Estimated by a model fitted to DFT

{"formula": "zinc-blende SiC", "case": "substitutional phosphorus on the carbon sublattice beside germanium on the carbon site", "xc": "ML-predicted HSE06", "binding energy (positive if they attract) (between neutral defects) [eV]": -0.12}
{"formula": "theta-Al2O3", "sg": "C2/m", "case": "Hf_Al substitution paired with a Nb atom occupying an Al site", "xc": "ML-HSE06", "binding energy in the neutral charge state [eV]": 0.92}
{"formula": "diamond-cubic Ge", "sg": "Fd-3m", "case": "Si at a Ge site paired with a Co atom at an interstitial site", "xc": "estimated HSE06", "complex binding energy for total charge +1 [eV]": 0.04}
{"formula": "polar orthorhombic HfO2", "case": "Cu_i-F_i pair", "xc": "ML-HSE06", "pair binding energy at total charge -4 [eV]": 0.22}
{"formula": "wurtzite AlN", "sg": "P63mc", "case": "Mn substituting for Al paired with Zr at a site normally held by Al at nearest-neighbour distance", "xc": "estimated HSE06", "complex binding energy with E_F at the conduction band's bottom [eV]": 0.14}
{"formula": "zinc-blende ZnTe", "case": "complex of substitutional Al on the Zn sublattice and interstitial Cr", "xc": "ML-estimated HSE06", "binding energy when E_F lies at the conduction band's bottom [eV]": 0.2}
{"formula": "bixbyite In2O3", "case": "oxygen interstitial beside a manganese interstitial", "xc": "estimated HSE06", "binding energy (positive if they attract) (Mn_i(+3) + O_i(0) → Mn_i–O_i(+3)) [eV]": 0.87}
{"formula": "hafnon (HfSiO4)", "case": "1NN complex of Ba at a site normally held by Si with a vacant Hf site", "xc": "estimated HSE06", "binding energy evaluated at the valence band's top [eV]": 2.02}
{"formula": "beta-Si3N4", "case": "Fe_Si-Ga_Si complex", "xc": "surrogate HSE06", "pair binding energy at total charge 0 [eV]": 0.57}
{"formula": "rutile TiO2", "case": "one Fe atom in an interstitial position and interstitial Cu on neighbouring sites", "xc": "ML-HSE06", "binding energy of the +3 complex [eV]": 0.28}
{"formula": "wurtzite ZnO", "case": "Ag at a site normally held by Zn next to Cu at a site normally held by Zn", "xc": "surrogate HSE06", "association energy for Ag_Zn(0) + Cu_Zn(0) → Ag_Zn–Cu_Zn(0) [eV]": 0.26}
{"formula": "monoclinic ZrO2", "case": "1NN complex of Re occupying one Zr site with a single Sr atom replacing Zr", "xc": "ML-HSE06", "stabilization energy of the pair in Re_Zr(+3) + Sr_Zr(0) → Re_Zr–Sr_Zr(+3) [eV]": 0.25}
{"formula": "zinc-blende GaAs", "sg": "F-43m", "case": "1NN complex of Sn on the Ga sublattice with one Li atom in an interstitial position", "xc": "ML-HSE06", "binding energy at E_F = mid-gap [eV]": -0.32}
{"formula": "B1 MgO", "case": "complex of a Mn_Mg substitution and a strontium atom occupying a magnesium site", "xc": "estimated HSE06", "binding energy evaluated at mid-gap [eV]": 0.1}
{"formula": "beta-Ga2O3", "sg": "C2/m", "case": "complex of interstitial Mn and an extra, interstitial O atom", "xc": "ML-estimated HSE06", "binding energy for E_F pinned at the conduction band's bottom [eV]": 0.98}
{"formula": "antiferrodistortive SrTiO3", "case": "Mg at a site normally held by Ti in the first coordination shell of the Mo_Ti substitutional defect", "xc": "ML-predicted HSE06", "binding energy (positive if they attract) (between neutral defects) [eV]": 4.51}
{"formula": "alpha-quartz GeO2", "case": "I_O-Mg_Ge complex", "xc": "ML-predicted HSE06", "energy lowering upon pairing, I_O(+1) + Mg_Ge(-2) → I_O–Mg_Ge(-1) [eV]": 2.64}
{"formula": "InGaZnO4", "sg": "P2/m", "case": "extra, interstitial Co atom beside a vacancy on the O site, an ordered alloy", "xc": "surrogate HSE06", "binding energy associated with v_O(+2) + Co_i(+1) → v_O–Co_i(+3) [eV]": -0.32}
{"formula": "zinc-blende ZnS", "case": "complex of a single F atom replacing S and an interstitial Mn atom at nearest-neighbour separation", "xc": "estimated HSE06", "binding energy of the complex formed via F_S(+1) + Mn_i(+2) → F_S–Mn_i(+3) [eV]": -0.5}
{"formula": "diamond cubic Si", "case": "complex of a copper interstitial and an oxygen atom at an interstitial site", "xc": "surrogate HSE06", "complex binding energy for total charge +1 [eV]": 0.28}
{"formula": "2H-WS2", "case": "Hf_W-Sr_W complex", "xc": "ML-HSE06", "binding energy (positive if they attract) (Hf_W(0) + Sr_W(0) → Hf_W–Sr_W(0)) [eV]": 1}
{"formula": "HfZrO4", "sg": "Pc", "case": "In-on-Zr substitution in the first coordination shell of the Ta_Zr substitutional defect, an ordered alloy", "xc": "ML-predicted HSE06", "binding energy (attraction positive) for In_Zr(-1) + Ta_Zr(+1) → In_Zr–Ta_Zr(0) [eV]": 0.24}
{"formula": "cubic BAs", "sg": "F-43m", "case": "Sc_B-Na_i pair", "xc": "ML-HSE06", "binding energy with pair and constituents neutral [eV]": 0.37}
{"formula": "bulk 2H-WSe2", "case": "nearest-neighbour configuration of B substituting for W and a single K atom replacing W", "xc": "ML-HSE06", "charge-conserving binding energy for B_W(-2) + K_W(-1) → B_W–K_W(-3) [eV]": 0.97}